Estimated by a model fitted to DFT

ML-predicted hybrid DFT (HSE06) gives Ba on Zr's site next to Fe on Zr's site in monoclinic ZrO2 in P21/c (remark: shallow levels aren't counted) a transition level above valence band (-3/-4) of 3.85 eV.

ML-estimated hybrid DFT (HSE06) gives a vacancy–arsenic defect pair (VO–AsO) in m-hafnium(IV) oxide (remark: shallow levels aren't counted) a transition level above valence band (+7/+5) of 1.14 eV.

estimated hybrid DFT (HSE06) gives a scandium–indium defect pair (ScAl–InAl) in alpha-aluminum(III) oxide in R-3c (remark: shallow levels aren't counted) a transition level above valence band (0/-2) of 7.41 eV.

ML-estimated hybrid DFT (HSE06) predicts that a magnesium–germanium defect pair (MgSi–GeC) in 4H-carborundum has a binding energy (positive if they attract) (Ge_C(+1) + Mg_Si(+1) → Ge_C–Mg_Si(+2)) of 1.43 eV.

ML-hybrid DFT (HSE06) gives a carbon–silver defect pair (CSi–AgSi) in α-quartz silicon(IV) oxide a binding energy (positive if they attract) (Ag_Si(0) + C_Si(+1) → Ag_Si–C_Si(+1)) of 1.67 eV.

surrogate hybrid DFT (HSE06) gives a rhenium–germanium defect pair (ReAl–GeAl) in wurtzite aluminium nitride a binding energy (positive if they attract) (Ge_Al(+1) + Re_Al(+1) → Ge_Al–Re_Al(+2)) of -0.47 eV.

ML-predicted hybrid DFT (HSE06) predicts that a phosphorus–hafnium defect pair (PY–HfY) in cubic yttrium sesquioxide in Ia-3 has a binding energy (positive if they attract) (Hf_Y(+1) + P_Y(+2) → Hf_Y–P_Y(+3)) of 0.04 eV.

ML-hybrid DFT (HSE06) predicts that a vacancy–carbon defect pair (VSn–CO) in cassiterite (tin(IV) oxide) (remark: shallow levels aren't counted) has a transition level above valence band (+5/+4) of 0.57 eV.